Surrogate-model predictions

At the ML-predicted HSE level, a complex of a vanadium-on-carbon substitution and a beryllium-on-silicon substitution in 4H-silicon carbide (space group P63mc, #186) shows an association energy (Be_{Si}^{0} + vanadium_{C}^{+} ⇌ (Be_{Si}–vanadium_{C})^{+}, isolated defects minus complex) of 2.98 eV.
According to ML-estimated HSE06, a complex of the B_Si substitutional defect and Re at a site normally held by Si at nearest-neighbour separation in alpha-quartz SiO2 (space group P3221) has a charge-conserving binding energy for B_Si(-1) + Re_Si(-1) → B_Si–Re_Si(-2) of -0.45 eV.
At the ML-HSE06 level, Lu on Hf's site next to Y on Hf's site in HfO2 (space group Pca21) shows a Fermi-level-dependent binding energy at the conduction band's bottom of -0.16 eV.
At the surrogate HSE06 level, the H_i-Na_i complex in β-Ga2O3 shows a defect-pair binding energy for H_i(+1) + Na_i(+1) → H_i–Na_i(+2) of -0.22 eV.
According to estimated HSE06, Ga at a site normally held by Al and interstitial Li side by side in corundum (Al2O3) has an energy released by the reaction Ga_Al(-2) + Li_i(+1) → Ga_Al–Li_i(-1) of 1.77 eV.
According to surrogate HSE06, As on In's site next to interstitial Ni in bixbyite In2O3 has a binding energy for As_In(+1) + Ni_i(+1) → As_In–Ni_i(+2) of 0.73 eV.
According to surrogate HSE06, the nearest-neighbour pair of one Mn atom in an interstitial position and one C atom in an interstitial position in wurtzite GaN has a fixed-charge binding energy (q = +2) of 1.12 eV.
According to estimated HSE06, a beryllium atom occupying an indium site next to magnesium at an indium site in crystalline InGaZnO4, with Ga and Zn ordered in rows has a fixed-charge binding energy (q = -1) of 0.15 eV.